Neural-network predictions for real and hypothetical materials:

With ML-HSE06+SOC, we obtain for the junction between In0.3125Al0.6875As and CdS0.0625Se0.9375 grown on InP(001) (remark: this method failed a lab check) an electron barrier from the first layer into the second of -0.93 eV.
Calculations on Zn0.625Mg0.375S/ZnSe0.9375Te0.0625 on GaAs(001) with ML-HSE06+SOC (remark: this method failed a lab check) yield an electron barrier from the first layer into the second of -0.26 eV.
Calculations on the junction between Zn0.5Cd0.5S and Al0.875Ga0.125P grown on In0.3125Al0.6875P(110) with ML-HSE06+SOC (remark: this method failed a lab check) yield an electron barrier from the first layer into the second of 0.27 eV.
Calculations on the junction between GaP0.375Sb0.625 and Hg0.0625Mg0.9375S grown on Hg0.3125Mg0.6875S(001) with ML-HSE06+SOC (remark: this method failed a lab check) yield an electron barrier from the first layer into the second of -0.03 eV.
With ML-HSE06+SOC, we obtain for the junction between Al0.375Ga0.625As0.8125P0.1875 and In0.5625Al0.4375P grown on In0.3125Al0.6875P(001) (remark: this method failed a lab check) an electron barrier from the first layer into the second of -0.19 eV.
With ML-HSE06+SOC, we obtain for the junction between In0.5625Al0.4375As0.75P0.25 and InAs grown on In0.75Al0.25As(001) (remark: this method failed a lab check) an electron barrier from the first layer into the second of -0.68 eV.
With ML-HSE06+SOC, we obtain for In0.1875Al0.8125Sb/In0.75Al0.25As on InAs0.6875Sb0.3125(001) (remark: this method failed a lab check) an electron barrier from the first layer into the second of -1.23 eV.
With ML-HSE06+SOC, we obtain for the junction between GaAs0.875Sb0.125 and ZnS grown on GaAs(110) (remark: this method failed a lab check) an electron barrier from the first layer into the second of 0.01 eV.
With ML-HSE06+SOC, we obtain for In0.0625Al0.0625Ga0.875P/GaAs on GaAs(110) (remark: this method failed a lab check) an electron barrier from the first layer into the second of -0.15 eV.
With ML-HSE06+SOC, we obtain for the junction between In0.375Al0.625As and InAs grown on InAs(001) (remark: this method failed a lab check) an electron barrier from the first layer into the second of -0.78 eV.
With ML-HSE06+SOC, we obtain for the junction between In0.625Al0.375As0.375P0.625 and ZnSe0.75Te0.25 grown on GaAs(110) (remark: this method failed a lab check) an electron barrier from the first layer into the second of 0.04 eV.
With ML-HSE06+SOC, we obtain for the junction between Hg0.625Cd0.375S and Al0.125Ga0.875As grown on GaAs(001) (remark: this method failed a lab check) an electron barrier from the first layer into the second of 1.21 eV.
Calculations on the junction between Zn0.375Cd0.625Se and Hg0.1875Zn0.25Cd0.3125Mg0.25Se grown on In0.25Al0.75As(001) with ML-HSE06+SOC (remark: this method failed a lab check) yield an electron barrier from the first layer into the second of -0.07 eV.
Calculations on Hg0.5Cd0.25Mg0.25Se/Al0.3125Ga0.6875As0.9375Sb0.0625 on GaSb(001) with ML-HSE06+SOC (remark: this method failed a lab check) yield an electron barrier from the first layer into the second of 0.53 eV.
With ML-HSE06+SOC, we obtain for the junction between InP and InP0.9375Sb0.0625 grown on InP(001) (remark: this method failed a lab check) an electron barrier from the first layer into the second of -0.06 eV.
Calculations on the junction between Al0.3125Ga0.6875Sb and CdSe grown on InAs(001) with ML-HSE06+SOC (remark: this method failed a lab check) yield an electron barrier from the first layer into the second of -1.00 eV.
Calculations on the junction between In0.25Ga0.75As and ZnS grown on GaAs(001) with ML-HSE06+SOC (remark: this method failed a lab check) yield an electron barrier from the first layer into the second of 0.42 eV.
Calculations on the junction between Al0.125Ga0.875N and In0.375Al0.625N grown on ZnO(0001) with ML-HSE06+SOC (remark: this method failed a lab check) yield an electron barrier from the first layer into the second of -0.43 eV.
With ML-HSE06+SOC, we obtain for the junction between In0.875Ga0.125P and GaSb grown on AlP0.625Sb0.375(110) (remark: this method failed a lab check) an electron barrier from the first layer into the second of 0.21 eV.
Calculations on InP/In0.9375Ga0.0625As0.625P0.375 on Al0.0625Ga0.9375As(001) with ML-HSE06+SOC (remark: this method failed a lab check) yield an electron barrier from the first layer into the second of -0.27 eV.
Calculations on the junction between GaAs and Al0.625Ga0.375As grown on GaSb(001) with ML-HSE06+SOC (remark: this method failed a lab check) yield an electron barrier from the first layer into the second of 0.57 eV.
With ML-HSE06+SOC, we obtain for the junction between In0.4375Ga0.5625As and Al0.25Ga0.75As0.9375P0.0625 grown on GaP(001) (remark: this method failed a lab check) an electron barrier from the first layer into the second of 0.44 eV.
Calculations on the junction between CdS0.375Se0.5625Te0.0625 and InAs0.75P0.25 grown on InAs(110) with ML-HSE06+SOC (remark: this method failed a lab check) yield an electron barrier from the first layer into the second of -0.23 eV.
Calculations on the junction between In0.75Al0.25As0.5625P0.4375 and In0.4375Ga0.5625As grown on InP(001) with ML-HSE06+SOC (remark: this method failed a lab check) yield an electron barrier from the first layer into the second of -0.36 eV.